1. PtTe$_{2}$ contact on AlN(0001): ML-r2SCAN specific interface energy γ$_{i}$ 1.90 J/m²
2. orthorhombic Au$_{3}$Co$_{4}$Ir$_{2}$ [Cmmm], (191) facet: ML-r2SCAN work function Φ 5.03 eV
3. P63/mmc Cr2AlC(0001) on I41/amd HfSiO4(110): ML-r2SCAN+rVV10 with HSE06 band edges (remark: this method failed a lab check) barrier height Φ$_{Bn}$ 2.29 eV
4. La5Pt2N2 [Ima2], (010) surface: ML-r2SCAN+rVV10 surface energy 0.91 J/m²
5. tetragonal TiSrBaF$_{6}$ [P4/nmm]: ML-r2SCAN+U hole eff. mass 23.1 m_0
6. CuPd(110) on BeO(10−10) (wurtzite structure): ML-r2SCAN+rVV10 (remark: this method failed a lab check) interfacial work of separation 0.88 J/m²
7. I4/mmm K2MgH4(001)/I222 Ag2BaSnSe4(001) heterointerface: ML-r2SCAN+rVV10 with HSE06 band edges hole barrier from the film into the substrate -0.47 eV
8. rhombohedral Bi [R-3m], dilute limit of Cu doping: ML-r2SCAN+rVV10 heat of solution with respect to the pure elemental solute 1.65 eV
9. YInO3/LaAl0.25Sc0.75O3 on Ba0.5Sr0.5Zr0.75Sn0.25O3(001): an ML model of a dielectric-dependent hybrid + SOC (remark: this method failed a lab check) electron barrier from the first layer into the second layer 1.42 eV
10. tetragonal Ga$_{4}$Ta$_{2}$Hf [I4/mmm], (213) facet: ML-r2SCAN surface energy 1.90 J/m²
11. monoclinic W$_{3}$Ag$_{2}$Te$_{3}$O$_{16}$ [C2]: ML-HSE06 ε$_{∞}$ 4.38
12. PdIr3Pb2 [Pn-3m], (111) surface: ML-r2SCAN surface energy 0.92 J/m²
13. monoclinic C$_{14}$H$_{15}$BrN$_{2}$O [P2$_{1}$], (001) facet: ML-r2SCAN surface energy 0.04 J/m²
14. triclinic Al$_{3}$Be$_{2}$BS$_{8}$ [P1]: ML-r2SCANh ε$_{∞}$ 4.92
15. monoclinic Zr$_{4}$BTe$_{4}$ [C2/m], interchange of one Zr atom and one B atom, charge: 0: ML-r2SCAN antisite pair formation energy (nearby sites) 5.23 eV
16. orthorhombic NiPtAs$_{2}$ [Pmc2$_{1}$]: ML-r2SCAN Drude plasma frequency 4.02 eV
17. tetragonal CuAlSe$_{2}$(101) on top of hexagonal GaS(0001): ML-r2SCAN+rVV10 with HSE06 band edges hole barrier from the film into the substrate 0.50 eV
18. tetragonal AuPtRhY [I-4m2]: ML-r2SCAN Drude plasma frequency 4.27 eV
19. monoclinic Pt$_{8}$Cu$_{12}$Ga$_{3}$Th$_{3}$ [C2/m]: ML-r2SCAN predicted energy band gap 0.00 eV
20. Ge/Si0.96875Ge0.03125 on Si0.5Ge0.5(110): ML-HSE06 + SOC (remark: this method failed a lab check) electron barrier from the first layer into the second layer -0.38 eV
21. monoclinic Al$_{2}$ZnSr$_{2}$ [C2/m], (40-1) facet: ML-r2SCAN surface energy 0.65 J/m²
22. monoclinic Zr$_{2}$LiNa$_{3}$O$_{6}$ [C2/m]: ML-r2SCAN shear modulus G 58 GPa
23. Ba2SiTe2S2 [P21/m]: ML-r2SCAN+rVV10 bulk modulus B$_{0}$ 32.1 GPa
24. monoclinic Mo$_{2}$LiK$_{3}$O$_{8}$ [C2/c]: ML-r2SCAN conduction-band effective mass 8.1 m_0